compound & space group & case & theory & remark & result \\
\hline
TbReGa3 & Pm-3m, No. 221 & - & ML-r²SCAN & - & ρ(300 K) 48 μΩ·cm \\
Zn3CoGe2O8 & I-42d, No. 122 & 300 K & ML-r²SCAN & - & isotopically pure κph 14.3 W m-1 K-1 \\
SrGaTlS4 & P4/nbm, No. 125 & Mg incorporated on the Ga sublattice & ML-HSE06 & further charges may be stable & acceptor ionization energy (0/1−) 0.38 eV \\
Ti (0001)–LaInO3 (010) (orthorhombic perovskite type) interface & - & - & ML-r²SCAN+rVV10 & this method failed a lab check & work of interfacial separation per unit area 4.48 J m-2 \\